Q: What does ML-r²SCAN+U give for calcium ferrite(100) (P21/m, monoclinic) (from the bulk band edges)?
A: The ionisation energy is 4.33 eV.

Task: estimate the ML-DFT-HSE06 result for the (11-20) surface of Ca3NiMnO6 (R-3c) (from the bulk band edges).
Answer: ionisation energy 4.72 eV

Task: estimate the ML-r²SCAN+U result for Cu4Ca2Si2O13(100) (C2/m, monoclinic) (from the bulk band edges).
Answer: ionisation energy 6.60 eV

Q: What does ML-DFT-HSE06 give for chalcopyrite zinc silicon nitride(110) (from the bulk band edges)?
A: The ionisation energy is 7.11 eV.

Q: What does ML-DFT-HSE06 give for Ti15ZrB6S41(3-2-12) (R-3, rhombohedral) (from the bulk band edges)?
A: The ionisation energy is 6.45 eV.

Task: estimate the ML-DFT-r2SCAN result for Be3Si5Hg3Se6S6(01-15) (R3m, rhombohedral) (from the bulk band edges).
Answer: ionisation energy 5.77 eV

Task: estimate the ML-r²SCAN+rVV10 result for SbBS3(11-1) (P21/c, monoclinic) (from the bulk band edges).
Answer: ionisation energy 5.96 eV

Q: What does ML-DFT-HSE06 give for InVTi2SrO9(001) (C2, monoclinic) (from the bulk band edges)?
A: The ionisation energy is 6.17 eV.

Q: What does ML-DFT-HSE06 give for barium triselenide(001) (P-421m, tetragonal) (from the bulk band edges)?
A: The ionisation energy is 6.45 eV.

Q: What does ML-DFT-HSE06 give for the (10-13) surface of CsPbBSe3 (P63/mmc) (from the bulk band edges)?
A: The ionisation energy is 4.82 eV.

Task: estimate the ML-DFT-r2SCAN result for calcium carbonate(101) (Pnma, orthorhombic) (from the bulk band edges).
Answer: ionisation energy 6.18 eV

Q: What does ML-DFT-r2SCAN give for the (100) surface of Ga13Sb8P5 (I-4) (from the bulk band edges)?
A: The ionisation energy is 4.85 eV.

Q: What does ML-DFT-HSE06 give for MnY4S7(31-1) (C2/m, monoclinic) (from the bulk band edges)?
A: The ionisation energy is 5.41 eV.

Task: estimate the ML-DFT-HSE06 result for calcium scandate(110) (Fd-3m, cubic) (from the bulk band edges).
Answer: ionisation energy 5.88 eV

Q: What does ML-DFT-HSE06 give for MgBaSi2P4(100) (I-4, tetragonal) (from the bulk band edges)?
A: The ionisation energy is 5.37 eV.

Task: estimate the ML-DFT-HSE06 result for AlGaCs4Sb4(001) (Pnma, orthorhombic) (from the bulk band edges).
Answer: ionisation energy 2.79 eV

Task: estimate the ML-DFT-HSE06 result for Ca2SrO3(011) (Immm, orthorhombic) (from the bulk band edges).
Answer: ionisation energy 4.06 eV

Q: What does ML-DFT-HSE06 give for SnPdNa2F8(001) (P-1, triclinic) (from the bulk band edges)?
A: The ionisation energy is 8.01 eV.

Q: What does ML-DFT-HSE06 give for Co2Y2Se5(221) (C2/c, monoclinic) (from the bulk band edges)?
A: The ionisation energy is 5.86 eV.

Q: What does ML-r²SCAN+rVV10 give for Cu2O3H3Br(010) (P21/m, monoclinic) (from the bulk band edges)?
A: The ionisation energy is 5.78 eV.

Q: What does ML-DFT-r2SCAN give for Sr3AlB3O9(10-11) (R-3, rhombohedral) (from the bulk band edges)?
A: The ionisation energy is 6.55 eV.

Task: estimate the ML-r²SCAN+rVV10 result for AgScTeS(10-14) (R-3m, rhombohedral) (from the bulk band edges).
Answer: ionisation energy 5.13 eV

Task: estimate the ML-r²SCAN+rVV10 result for AlSi2C2N(01-12) (P3m1, trigonal) (from the bulk band edges).
Answer: ionisation energy 5.47 eV

Q: What does ML-DFT-r2SCAN give for PdS2O6(010) (P21/c, monoclinic) (from the bulk band edges)?
A: The ionisation energy is 8.54 eV.